Machine-learning estimates, not calculations

crystal & theory & remark & ideal work of separation [J m⁻²] \\
\hline
Tc(0001) (P63/mmc) grown on Ru7B3(0001) (P63mc) & estimated r²SCAN+rVV10 & - & 5.38 \\
Imma BaAg2(011) on I4/mmm Ca4As2O(001) & estimated r²SCAN+rVV10 & this method failed a lab check: work of separation & 0.78 \\
NdHg(111) (Pm-3m) grown on Bi2OS2(001) (P4/nmm) & estimated r²SCAN+rVV10 & this method failed a lab check: work of separation & 1.91 \\
InGaP2(112) (P-4m2) [zincblende (110)] grown on CsPbBr3(110) (Pm-3m) & estimated r²SCAN+rVV10 & - & 0.48 \\
TiN(100) (Fm-3m) grown on Ag3Sn(100) (Pmmn) & estimated r²SCAN+rVV10 & - & 1.12 \\
SrMg(111) (Pm-3m) grown on W2C(101) (Pbcn) & estimated r²SCAN+rVV10 & - & 2.89 \\
Re(0001) (P63/mmc) grown on TiSi(210) (Pnma) & estimated r²SCAN+rVV10 & - & 4.29 \\
NbN(10-12) (P-6m2) grown on V3B2(100) (P4/mbm) & estimated r²SCAN+rVV10 & - & 7.69 \\